- orthorhombic SbAsSeS₂ (space group #62): ML-r2SCAN pressure coefficient of the band gap dE_g/dP -22 meV/GPa
- monoclinic Ni₄Mg₃CaBa₄O₁₂ (space group #4): ML-r2SCAN pressure coefficient of the band gap dE_g/dP -11 meV/GPa
- monoclinic MoSnO₄ (space group #13): ML-r²SCAN+U pressure coefficient of the band gap dE_g/dP -17 meV/GPa
- monoclinic ScFeBi₂O₈ (space group #12): ML-r²SCAN+U pressure coefficient of the band gap dE_g/dP 21 meV/GPa